Neither calculated nor measured, every value below is a machine-learned model's estimate of what the named method would find. Some random noise has been added.

Estimated total binding energy (energy released on assembling the neutral cluster from isolated neutral defects) for the Te3SnV complex in diamond cubic Si (ML-DFT-HSE06): about 8.9 eV.
Q: What is the ML-r²SCAN+rVV10 relaxed separation energy per unit area for Co(0001)/N-terminated MoN(11-20) with boron at a coverage of 0.62 ML between film and substrate (remark: this method has passed no lab check, and failed one on pairs that react)? A: 2.4 J m-2.
Evaluating the complex binding energy (neutral pair from neutral constituents, energy released on pairing) for interstitial Pd complexed with interstitial S in Si-I with ML-DFT-HSE06 gives 1.0 eV.
For the Cl_i defect in the interfacial region of Mo3Ge/Ge(110) (remark: an idealized interface), ML-DFT-r2SCAN gives the interfacial dopant segregation energy as -2.6 eV.
The interfacial dopant segregation energy obtained with ML-DFT-r2SCAN for the Zn/Si(110) heterointerface hosting scandium at an interstitial site (remark: an idealized interface) is about -2.2 eV.
With the ML-DFT-r2SCAN functional, the dopant segregation energy (best interface site relative to the semiconductor interior, negative if the interface is preferred) for aluminum substituting for Si at the interface of Rh3Se8 on Si(001) (remark: an idealized interface) works out to -1.8 eV.
The short answer is that the ML-DFT-HSE06 binding energy (positive if they attract) (between neutral defects) for silicon substituting for oxygen adjacent to chromium in an interstitial position in cassiterite (SnO2) is 0.9 eV.
With exchange and correlation described by ML-DFT-HSE06, the complex binding energy for neutral pair from neutral constituents (isolated defects minus complex) for the Vac_O–S_i center in wurtzite BeO (P63mc, #186) is about 10.5 eV.
Density functional theory with ML-DFT-r2SCAN puts the relaxed interfacial work of separation for Zr-terminated ZrB2(0001) covered first with sulfur at 2/3 monolayer coverage and then with TiN(001) (remark: not checked against measurements) at about 0.75 J m-2.
We report the ML-DFT-HSE06 pairing energy for neutral defects (positive = bound) for In on Sc's site next to interstitial Na in cubic Sc2O3 (Ia-3) as 0.9 eV.
Within the ML-r²SCAN+rVV10 approximation, the relaxed separation work (lower of the values for leaving the impurity on the film or on the substrate) for the Pb(001)-on-Ti2N(111) interface carrying 1.50 ML of sulfur (remark: this method has passed no lab check, and failed one on pairs that react) takes the value 0.55 J m-2.
For an interface holding 0.88 ML of oxygen between Al(001) and MgB2(10-11) (remark: not checked against measurements), the interfacial work of separation expected from ML-DFT-r2SCAN is about 1.2 J m-2.
The ML-DFT-r2SCAN prediction for the segregation energy (energy change on moving the dopant from inside the semiconductor to its most stable interface site) of one antimony atom in place of a host Si atom at the buried interface of RuO2-covered SiGe(001) (remark: an idealized interface) is -0.7 eV.
Density functional theory with ML-DFT-HSE06 puts the interstitial trapping energy for a vacancy whose nearest neighbours include two Be in diamond cubic Si (Fd-3m) after capturing a single cobalt interstitial (remark: all defects neutral) at 2.5 eV.
With the ML-DFT-HSE06 functional, the E_b (energy cost of separating the pair) for neutral defects for Ga on Zn's site next to interstitial Mn in ZnTe (F-43m) works out to about 0.8 eV.
